A fitted model's guesses for real and hypothetical materials.

| compound | space group | method | bulk modulus [GPa] |
|---|---|---|---|
| La4Y3 | P6/mmm | ML-r²SCAN | 30.1 |
| ReMo$_{11}$Al$_{8}$N$_{24}$ | Cmmm, #65 | ML-r²SCAN | 306 |
| Mg$_{12}$Ba | Fm$\bar{3}$c, #226 | ML-r²SCAN | 34.4 |
| CsMnAl$_{2}$(PO$_{4}$)$_{3}$·2H$_{2}$O | C2/c, #15 | ML-r²SCAN+U | 66 |